{"compound": "La3CIrPdSn3", "space_group": "P3m1", "method": "ML-r2SCAN", "plasma frequency [eV]": 2.80}
{"compound": "Ti12V9SiNi2Mo2", "space_group": "P-421m", "method": "ML-r2SCAN", "plasma frequency [eV]": 1.96}
{"compound": "Au2W3InAs4", "space_group": "P1", "method": "ML-r2SCAN", "plasma frequency [eV]": 2.28}
{"compound": "Sc2AlCdIn2O", "space_group": "Pc", "method": "ML-r2SCAN", "plasma frequency [eV]": 3.62}
{"compound": "NbFeRhGa", "space_group": "F-43m", "method": "ML-r2SCAN", "plasma frequency [eV]": 2.64}
{"compound": "Ti8Ga4CS3", "space_group": "Cm", "method": "ML-r2SCAN", "plasma frequency [eV]": 2.48}
{"compound": "Y3Pt7Ag2", "space_group": "R-3m", "method": "ML-r2SCAN", "plasma frequency [eV]": 3.09}
{"compound": "LaNb2Si2Ni2Pd2", "space_group": "P-1", "method": "ML-r2SCAN, from the Fermi surface", "mean plasma frequency [eV]": 2.25}
{"compound": "Zr6PtSb2", "space_group": "P-62m", "method": "ML-r2SCAN", "plasma frequency [eV]": 3.28}
{"compound": "NaLi2Sn4", "space_group": "F-43m", "method": "ML-r2SCAN", "plasma frequency [eV]": 4.37}
{"compound": "Ta2CuZn", "space_group": "P4mm", "method": "ML-r2SCAN", "plasma frequency [eV]": 5.45}
{"compound": "Ba2Ag3Zn", "space_group": "Fmmm", "method": "ML-r2SCAN, from the Fermi surface", "mean plasma frequency [eV]": 3.92}
{"compound": "Mg2Zn4Cu8Au5", "space_group": "P63/mmc", "method": "ML-r2SCAN", "plasma frequency [eV]": 5.92}
{"compound": "Ti3Al2Zn5Ag18Au6", "space_group": "C2/m", "method": "ML-r2SCAN", "plasma frequency [eV]": 3.34}
{"compound": "Mn2V18Ga3Si", "space_group": "P3m1", "method": "ML-r2SCAN", "plasma frequency [eV]": 1.96}
{"compound": "Gd3MnAl3Zn5Pd3", "space_group": "Pmmn", "method": "ML-r2SCAN", "plasma frequency [eV]": 2.95}
{"compound": "Y3GaZn8", "space_group": "R3m", "method": "ML-r2SCAN", "plasma frequency [eV]": 3.35}
{"compound": "Mg5Os4Si10", "space_group": "P4/mbm", "method": "ML-r2SCAN", "plasma frequency [eV]": 2.35}
{"compound": "Y3Mg3Sc2Cu", "space_group": "P-3m1", "method": "ML-r2SCAN", "plasma frequency [eV]": 2.28}
{"compound": "Sc2IrTa3", "space_group": "P63/mmc", "method": "ML-r2SCAN", "plasma frequency [eV]": 2.96}
{"compound": "Pd2Co2SeS3", "space_group": "P-4m2", "method": "ML-r2SCAN", "plasma frequency [eV]": 1.73}
{"compound": "Ga2Cr11S16", "space_group": "C2/m", "method": "ML-r2SCAN", "plasma frequency [eV]": 1.05}
{"compound": "CuGaTiSe3", "space_group": "P21/m", "method": "ML-r2SCAN", "plasma frequency [eV]": 0.27}
{"compound": "Ba5Zn4Cu4", "space_group": "Immm", "method": "ML-r2SCAN", "plasma energy in r2SCAN [eV]": 2.90}